amorphous SiO2/HfO2 with an oxide layer of 50% In and 50% Ho
functional: ML-DFT (r2SCAN)
remark: a learned potential made the glass; this method failed a lab check; the HfO2 is largely crystalline
Vth shift: -0.22 V

amorphous SiO2/HfO2 stack with an oxide layer whose cations are 50% lanthanum and 50% ytterbium
functional: ML-DFT (r2SCAN)
remark: a learned potential made the glass; this method failed a lab check; the HfO2 is largely crystalline
Vth shift: -0.47 V

amorphous SiO2/HfO2 with an oxide layer of 50% Al and 50% V
functional: ML-DFT (r2SCAN)
remark: a learned potential made the glass; this method failed a lab check; the HfO2 is largely crystalline
Vth shift: 0.03 V

amorphous SiO2/HfO2 stack with an oxide layer whose cations are 75% silver and 25% molybdenum
functional: ML-DFT (r2SCAN)
remark: a learned potential made the glass; this method failed a lab check; the HfO2 is largely crystalline
Vth shift: -0.86 V

amorphous SiO2/HfO2 stack with an oxide layer whose cations are 75% molybdenum and 25% dysprosium
functional: ML-DFT (r2SCAN)
remark: a learned potential made the glass; this method failed a lab check; the HfO2 is largely crystalline
Vth shift: -0.24 V

amorphous SiO2/HfO2 stack with an oxide layer whose cations are 50% gadolinium and 50% vanadium
functional: ML-DFT (r2SCAN)
remark: a learned potential made the glass; this method failed a lab check; the HfO2 is largely crystalline
Vth shift: -0.26 V

amorphous SiO2/HfO2 stack with an oxide layer whose cations are 50% rubidium and 50% thallium
functional: ML-DFT (r2SCAN)
remark: a learned potential made the glass; this method failed a lab check; the HfO2 is largely crystalline
Vth shift: -1.62 V

amorphous SiO2/HfO2 with an oxide layer of 75% U and 25% Cs
functional: ML-DFT (r2SCAN)
remark: a learned potential made the glass; this method failed a lab check; the HfO2 is largely crystalline
Vth shift: -0.55 V

amorphous SiO2/HfO2 stack with an oxide layer whose cations are 75% holmium and 25% samarium
functional: ML-DFT (r2SCAN)
remark: a learned potential made the glass; this method failed a lab check; the HfO2 is largely crystalline
Vth shift: -0.38 V

amorphous SiO2/HfO2 stack with an oxide layer whose cations are 75% calcium and 25% lanthanum
functional: ML-DFT (r2SCAN)
remark: a learned potential made the glass; this method failed a lab check; the HfO2 is largely crystalline
Vth shift: -0.83 V

amorphous SiO2/HfO2 stack with an oxide layer whose cations are 75% samarium and 25% cesium
functional: ML-DFT (r2SCAN)
remark: a learned potential made the glass; this method failed a lab check; the HfO2 is largely crystalline
Vth shift: -0.83 V

amorphous SiO2/HfO2 stack with an oxide layer whose cations are 50% aluminum and 50% lutetium
functional: ML-DFT (r2SCAN)
remark: a learned potential made the glass; this method failed a lab check; the HfO2 is largely crystalline
Vth shift: -0.09 V

amorphous SiO2/HfO2 with an oxide layer of 75% Y and 25% Lu
functional: ML-DFT (r2SCAN)
remark: a learned potential made the glass; this method failed a lab check; the HfO2 is largely crystalline
Vth shift: -0.35 V

amorphous SiO2/HfO2 stack with an oxide layer whose cations are 75% europium and 25% lanthanum
functional: ML-DFT (r2SCAN)
remark: a learned potential made the glass; this method failed a lab check; the HfO2 is largely crystalline
Vth shift: -0.46 V

amorphous SiO2/HfO2 with an oxide layer of 50% Sn and 50% Zr
functional: ML-DFT (r2SCAN)
remark: a learned potential made the glass; this method failed a lab check; the HfO2 is largely crystalline
Vth shift: -0.10 V

amorphous SiO2/HfO2 with an oxide layer of 75% Dy and 25% Ti
functional: ML-DFT (r2SCAN)
remark: a learned potential made the glass; this method failed a lab check; the HfO2 is largely crystalline
Vth shift: -0.28 V

amorphous SiO2/HfO2 stack with an oxide layer whose cations are 75% tin and 25% boron
functional: ML-DFT (r2SCAN)
remark: a learned potential made the glass; this method failed a lab check; the HfO2 is largely crystalline
Vth shift: -0.04 V

amorphous SiO2/HfO2 with an oxide layer of 50% Tc and 50% U
functional: ML-DFT (r2SCAN)
remark: a learned potential made the glass; this method failed a lab check; the HfO2 is largely crystalline
Vth shift: -0.23 V

amorphous SiO2/HfO2 stack with an oxide layer whose cations are 75% barium and 25% titanium
functional: ML-DFT (r2SCAN)
remark: a learned potential made the glass; this method failed a lab check; the HfO2 is largely crystalline
Vth shift: -1.12 V

amorphous SiO2/HfO2 stack with an oxide layer whose cations are 75% polonium and 25% protactinium
functional: ML-DFT (r2SCAN)
remark: a learned potential made the glass; this method failed a lab check; the HfO2 is largely crystalline
Vth shift: -0.83 V

amorphous SiO2/HfO2 stack with an oxide layer whose cations are 75% barium and 25% scandium
functional: ML-DFT (r2SCAN)
remark: a learned potential made the glass; this method failed a lab check; the HfO2 is largely crystalline
Vth shift: -1.13 V

amorphous SiO2/HfO2 stack with an oxide layer whose cations are 50% aluminum and 50% radium
functional: ML-DFT (r2SCAN)
remark: a learned potential made the glass; this method failed a lab check; the HfO2 is largely crystalline
Vth shift: -0.61 V

amorphous SiO2/HfO2 stack with an oxide layer whose cations are 75% uranium and 25% neodymium
functional: ML-DFT (r2SCAN)
remark: a learned potential made the glass; this method failed a lab check; the HfO2 is largely crystalline
Vth shift: -0.24 V

amorphous SiO2/HfO2 stack with an oxide layer whose cations are 75% zirconium and 25% mercury
functional: ML-DFT (r2SCAN)
remark: a learned potential made the glass; this method failed a lab check; the HfO2 is largely crystalline
Vth shift: -0.46 V